Rough figures, taken from calculations and perturbed at random.

Q: What is the approximate PBE0 Eb (Sc_Hf^× + Zr_Hf^× -> (Sc_Hf-Zr_Hf)^×, isolated defects minus complex) for the Sc–Zr complex (Sc_Hf–Zr_Hf) in ferroelectric orthorhombic HfO2? A: 0.6 eV.
Approximate r2SCAN predicts the Eb (Sc_Si′ + H_i′ -> (Sc_Si-H_i)′′, isolated defects minus complex) for the Sc–H complex (Sc_Si–H_i) in 4H-SiC to be about 0.3 eV.
Note that the approximate HSE06 Eb (N_O^••••• + Sr_Hf^• -> (N_O-Sr_Hf)^••••••, isolated defects minus complex) for N on O's site next to Sr on Hf's site in HfZrO4 (Pc, an ordered alloy) (remark: the host may rearrange around N_O–Sr_Hf(+6); N_O–Sr_Hf(+6) may not be converged; the host may rearrange around N_O(+5); N_O(+5) may not be converged; the host may rearrange around Sr_Hf(+1)) is 0.7 eV.
The value we adopt for the approximate PBE0 Eb (S_O^•• + V_Si^× -> (S_O-V_Si)^••, isolated defects minus complex) of S on O's site next to a vacancy of Si in α-quartz SiO2 (P3221) (remark: S_O(+2) may not be converged; the host may rearrange around S_O(+2)) is 12.74 eV.
Method: approximate HSE06; property: Eb (V_Mo′′ + H_i′ -> (V_Mo-H_i)′′′, isolated defects minus complex); structure: the vacancy–H complex (V_Mo–H_i) in molybdenite (MoS2) (P6_3/mmc, hexagonal) (remark: v_Mo–H_i(-3) may not be converged); value: about 2.08 eV.
This section concerns the Ta–vacancy complex (Ta_Mo–V_Mo) in molybdenite (MoS2) (P6_3/mmc, hexagonal), whose Eb (EF = Ev + Eg/2, isolated defects minus complex) in approximate HSE06 is about -0.2 eV.
With the approximate HSE06 functional, the Eb (Au_Si^× + Bi_Si^• -> (Au_Si-Bi_Si)^•, isolated defects minus complex) for the Au–Bi complex (Au_Si–Bi_Si) in Si-I works out to about 0.29 eV.
Turning to the Y–Zr complex (Y_Al–Zr_Al) in wurtzite AlN (P6_3mc, hexagonal), the approximate HSE06 Eb (EF = Ev + Eg/2, isolated defects minus complex) amounts to about 0.1 eV.
Approximate HSE06 puts the Eb (Fermi level at the host's own trapped hole's level, isolated defects minus complex) for the Al–Ti complex (Al_Hf–Ti_Hf) in monoclinic HfO2 (remark: the host may rearrange around Al_Hf–Ti_Hf(+1); the host may rearrange around Al_Hf(+1)) at about 0.1 eV.
If approximate HSE06 is used for the N–W complex (N_O–W_Hf) in monoclinic ordered Hf0.5Zr0.5O2 (Pc, monoclinic, an ordered alloy) (remark: a level of N_O–W_Hf may be missing), the resulting Eb (N_O′ + W_Hf^• -> (N_O-W_Hf)^×, isolated defects minus complex) is 0.6 eV.
Checked the approximate HSE06 Eb (F_O^× + Zr_Hf′ -> (F_O-Zr_Hf)′, isolated defects minus complex) for the F–Zr complex (F_O–Zr_Hf) in baddeleyite-type HfO2 and got about 0.24 eV.
Entry for the Bi–Se complex (Bi_Si–Se_Si) in diamond cubic Si: approximate r2SCAN Eb (Bi_Si^• + Se_Si^× -> (Bi_Si-Se_Si)^•, isolated defects minus complex) = about 0.3 eV.
This section concerns the Fe–Mg complex (Fe_Ga–Mg_Ga) in β-Ga2O3, whose Eb (Fe_Ga^× + Mg_Ga′ -> (Fe_Ga-Mg_Ga)′, isolated defects minus complex) in approximate PBE0 is about 0.3 eV.
Within the approximate HSE06 approximation, the Eb (Fermi level at the host's own trapped hole's level, isolated defects minus complex) for the Al–Ca complex (Al_Hf–Ca_Hf) in monoclinic HfO2 (remark: the host may rearrange around Al_Hf–Ca_Hf(0); the host may rearrange around Al_Hf(+1); the host may rearrange around Ca_Hf(0)) takes the value about 0.7 eV.
[approximate HSE06] The Eb (p-type limit, EF = Ev, isolated defects minus complex) for the Te–H complex (Te_As–H_i) in zinc-blende GaAs is -0.50 eV.
